Estimates from a network trained on simulations.

ZrBaF6 (P2/c), substitutional S on the F site (S(F))
functional: ML-r2SCAN+rVV10 with HSE06 band edges
remark: further charges may be stable
charge-state transition level (0/−) referenced to the VBM: 4.8 eV

KGe2As3 (Cmc21)
functional: ML-evGW0
estimated band gap: 1.2 eV

CaCrO4 (I41/a), N on O's site
functional: ML-HSE06
remark: further charges may be stable
charge-state transition level (0/−) referenced to the VBM: 2.4 eV

V5Ga3MoRh6 (Pmma), (310) surface
functional: ML-r²SCAN
surface energy γ: 2.2 J/m^2

largely disordered Al3Pt/ZrO2 interface, interfacial oxygen 2 nm⁻²
functional: ML-r²SCAN
remark: a learned potential made the glass
work of separation W_sep without relaxation: 3.2 J/m^2

SrMg2P2 (P-3m1), Sr-site vacancy (V(Sr)), at the allowed chemical potentials that minimize its formation energy
functional: ML-r2SCAN+rVV10 with HSE06 band edges
remark: further charges may be stable
formation energy with the Fermi level at midgap: 1.9 eV

amorphous silicon strontium oxynitride (Si0.96Sr0.04O1.354N0.404)
functional: ML-r2SCAN+rVV10
remark: a learned potential made the glass
formation energy relative to the pure elements: -2.5 eV/atom

junction between Ga0.1875Al0.8125As and Al0.375In0.625As, (001) orientation, at the in-plane lattice constant of In0.5Al0.5As0.5P0.5
functional: ML-HSE06 + SOC
remark: this method failed a lab check
valence band step from In0.625Al0.375As to Al0.8125Ga0.1875As: -0.3 eV

In0.25Ga0.75As0.4375P0.5625/In0.375Ga0.625As0.5625P0.4375 on AlAs0.875Sb0.125(001)
functional: ML-HSE06 + SOC
remark: this method failed a lab check
conduction band step from In0.25Ga0.75As0.4375P0.5625 to In0.375Ga0.625As0.5625P0.4375: -0.1 eV

junction between β-Ga1.25Al0.75O3 and β-Al0.25In0.5Ga1.25O3, (001) orientation, at the in-plane lattice constant of β-Ga2O3
functional: an ML model of a dielectric-dependent hybrid + SOC
remark: this method failed a lab check
conduction band step from β-Al0.75Ga1.25O3 to β-Al0.25In0.5Ga1.25O3: -0.8 eV

BNbO4 (Cmcm), (112) surface, from the bulk band edges
functional: ML-HSE06
VBM depth below vacuum: 8.8 eV

junction between Ga0.1875In0.8125As and In0.6875Ga0.3125As0.4375P0.5625, (001) orientation, at the in-plane lattice constant of GaSb
functional: ML-HSE06 + SOC
remark: this method failed a lab check
valence band step from In0.6875Ga0.3125As0.4375P0.5625 to In0.8125Ga0.1875As: 0.1 eV

Li2CuF4 (P21/c)
functional: ML-HSE06
optical permittivity ε_opt: 2.1

Sr3As4 (Fdd2), substitutional Co on the As site (Co(As))
functional: ML-r2SCAN+rVV10 with HSE06 band edges
remark: further charges may be stable
charge-state transition level (0/−) referenced to the VBM: 0.8 eV

S2Ge3Te (Cm)
functional: ML-HSE06
estimated band gap: 0.7 eV

GaP2 (P43212), neutral Ga-site vacancy (V(Ga)), Ga-rich
functional: ML-r²SCAN
energy of formation: 3.7 eV